Crystal, Space group, Theory, Refractive index
AgBZn₂, I4̄2d, "ML-r²SCAN, of the electrons alone, at long wavelengths", 4.3
Cs₃As₂Pb₃Cl₁₉, P1, ML-r²SCAN and r²SCAN+rVV10, 1.9
ScSb7Te12, C2/m, ML-r²SCAN and r²SCAN+rVV10, 5.3
Ba₂SiS₄, P2₁/m, "ML-HSE06, of the electrons alone, at long wavelengths", 2.1
MgBF₅, C2/c, ML-HSE, 1.36
Mn₂SrRb₃Cl₄F₅, I4₁/a, ML-HSE, 1.57
ScB3N4, Cm, ML-r²SCAN, 2.3
Ca₂V₂Ge₂Pd₂O₁₅, P2₁, ML-r²SCAN, 2.3
AlBSe2, Pna21, "ML-HSE06, of the electrons alone, at long wavelengths", 2.5
CaZn₂As₂O₈, P1̄, ML-HSE, 1.7
Zr2Fe3As2, R3m, ML-HSE, 4.6
LaSeO₄, P4/nbm, ML-r²SCAN+U and HSE06, 1.9
Y3Al5O12, Ia-3d, "ML-r²SCAN, of the electrons alone, at long wavelengths", 1.8
SrGeRuO₅, C2/c, ML-r²SCAN and HSE06, 2.3
MnNd₄OSe₆, P6₃mc, ML-HSE, 2.7
K2Li2ZrS3O, C2/c, ML-HSE, 1.9
CoLa2O4, Cm, ML-r²SCAN and PBEsol+U, 2.3
Cu₂CaSiO₄, I222, ML-HSE, 1.9
NaNbO2F2, P21/c, ML-r²SCAN, 1.8
GaBe₂CuS₄, I4̄, ML-r²SCAN, 2.5
Mg2Ge5O12, I222, "ML-r²SCAN, of the electrons alone, at long wavelengths", 1.8
GaO₂H, Pnma, ML-HSE, 1.8
InKTe₂O₈, P2/c, "ML-HSE06, of the electrons alone, at long wavelengths", 1.8